1. Mo5Ga6Si8 (Pnma), (101) surface: ML-DFT (r2SCAN) specific surface energy 1.7 J/m2
2. Fm-3m La(111) on Pmn21 Cu2MgSiSe4(010): ML-r2SCAN+rVV10 with HSE06 band edges (remark: this method failed a lab check) n-type Schottky barrier 0.7 eV
3. tetragonal Ta2Ni(211)/monoclinic In2Si2O7(110) Schottky contact: ML-r2SCAN+rVV10 with HSE06 band edges (remark: this method failed a lab check) n-type Schottky barrier 0.4 eV
4. CaCdTe2(0001) (R-3m, No. 166), from the bulk band edges: ML-r2SCAN+rVV10 IP 5.3 eV
5. tetragonal CoPt(101)/hexagonal BN(0001) Schottky contact: ML-r2SCAN+rVV10 with HSE06 band edges (remark: this method failed a lab check) n-type Schottky barrier 3.0 eV
6. Na2Li3Bi4SbSe10 (P-1, No. 2): ML-r2SCAN+rVV10 effective mass (holes) 0.6 m_e
7. Li2SiH6 (P321, No. 150): ML-DFT (r2SCAN) ε(0) 8
8. orthorhombic Ba2ZnSb2(010)/hexagonal Sc5Ge3(10-10) stack: ML-r2SCAN+rVV10 (remark: this method failed a lab check) work of separation 1.3 J/m2